Estimates for ideal, clean interfaces

estimated r2SCAN+rVV10 gives ScPd₃(100) on Ti₃AlN(100) an ideal work of separation (W_sep) of 4.65 J m-2. estimated r2SCAN+rVV10 gives ZrN(100) on V₃Sb(100) an ideal work of separation (W_sep) of 2.94 J m-2. estimated r2SCAN+rVV10 gives CaCl₂(010) on SiO₂(100) (P4₁2₁2) an ideal work of separation (W_sep) of 1.57 J m-2. estimated r2SCAN+rVV10 gives P4/mmm MnPt(101) on P-6m2 ZrTe(10-10) an ideal work of separation (W_sep) of 1.32 J m-2. estimated r2SCAN+rVV10 predicts that Au(001) on top of TiSi₂(001) (C49 structure) (remark: this method has passed no lab check, and failed one on pairs that react) has a separation work of 2.69 J m-2. estimated r2SCAN+rVV10 predicts that PaIr₃(100) on TaNi₂(001) has an ideal work of separation (W_sep) of 4.85 J m-2. estimated r2SCAN+rVV10 predicts that BaNbO₃(100) on ZnIn₂Te₄(100) (remark: this method failed a lab check: work of separation) has an ideal work of separation (W_sep) of 0.95 J m-2. estimated r2SCAN+rVV10 gives Pm-3m Ni3Ge(110) on I4/mmm TiAl3(001) an ideal work of separation (W_sep) of 4.69 J m-2. estimated r2SCAN+rVV10 predicts that Zr₂InN(0001) on ZnAl₂Te₄(100) (remark: this method failed a lab check: work of separation) has an ideal work of separation (W_sep) of 1.78 J m-2. estimated r2SCAN+rVV10 predicts that K₃AuO(100) on BaSnF₆(101̄0) has an ideal work of separation (W_sep) of 0.48 J m-2. estimated r2SCAN+rVV10 predicts that P42/mnm CoGa3(111) on Pnma BaI2(001) (remark: this method failed a lab check: work of separation) has an ideal work of separation (W_sep) of 0.5 J m-2. estimated r2SCAN+rVV10 gives Pm-3m MgAg(110) on Pmn21 AgCd2GaS4(100) (remark: this method failed a lab check: work of separation) an ideal work of separation (W_sep) of 1.17 J m-2.